* rhombohedral Ba2SrV2O8 (space group R-3m): ML-DFT (r2SCAN) single-crystal elastic constant C44 30.9 GPa
* monoclinic HfPd2Ga (space group C2/c): ML-DFT (r2SCAN) figure of merit ρ_0λ 22.7 ×10⁻¹⁶ Ω m²
* La2CuAg (space group Pmn21): ML-DFT (r2SCAN) ω_p,max 2.46 eV
* rhombohedral Pr6Ni2GeTe4Pt2 (space group R-3m): ML-r2SCAN+rVV10 (remark: 4f moments left out) degree of transport spin polarisation 4 %
* tetragonal Nb4W (space group I4/m): ML-DFT (r2SCAN) imaginary part of the interband dielectric function at 1.25 eV 17.0
* tetragonal Th9CuNiRu3 (space group P-42m): ML-DFT (r2SCAN) d ln M/d ln V 5.54
* tetragonal HfTi3Au2 (space group P4mm): ML-DFT (r2SCAN) absorptive part ε_2 of the interband dielectric function averaged from 800 to 2500 nm 36.1
* rhombohedral MgMoF6 (space group R-3): ML-r2SCAN+U+rVV10 band gap pressure coefficient -3 meV/GPa
* LiYb2Cl5 (space group C2/c): ML-DFT (r2SCAN) E_bind of the hole polaron 281 meV
* trigonal CsTlAg2Te2 (space group P-3m1): ML-r2SCAN+SOC spin-orbit-induced spin splitting in the valence band 0.00 meV
* monoclinic Cu2FeAlO4 (space group P2/c): ML-r2SCAN+U single-crystal elastic constant C13 105 GPa
* triclinic C18H10Cl6 (space group P-1): ML-DFT (r2SCAN) r2SCAN gap without SOC 3.21 eV
* monoclinic CsTiO2N6 (space group P2_1/c): ML-r2SCAN+SOC VB spin-splitting coefficient α 0.0000 eV Å
* ThTaPt2Sn2 (space group Pmn21): ML-hybrid DFT (HSE06) estimated lowest direct bandgap 1.23 eV
* orthorhombic CuAl2O4 (space group Pmma): ML-r2SCAN+U energy gain of the FM state over the most stable alternative spin configuration -9 meV per magnetic atom
* orthorhombic Ba3In2WO9 (space group Immm): ML-DFT (r2SCAN) total intensity of the IR-active modes 15080 km/mol